Machine-learning estimates, not calculations

At the ML-estimated r²SCAN+rVV10 level, the Ba(110)/WO3(010) interface (remark: this method failed a lab check: a work of adhesion's change between two substrates) shows a separation work of 2.67 J m-2.
According to ML-estimated r²SCAN+rVV10, the hexagonal Dy(10-10)/hexagonal Si3N4(10-10) interface (remark: this method failed a lab check: work of separation) has an ideal work of separation (W_sep) of 3.57 J m-2.
According to ML-estimated r²SCAN+rVV10, the tetragonal PdHg(111)/tetragonal Sr2TiO4(001) interface (remark: this method failed a lab check: work of separation) has an ideal work of separation (W_sep) of 1.04 J m-2.
According to ML-estimated r²SCAN+rVV10, the rhombohedral RbErO2(10-14)/cubic K2SiF6(110) interface has an ideal work of separation (W_sep) of 0.42 J m-2.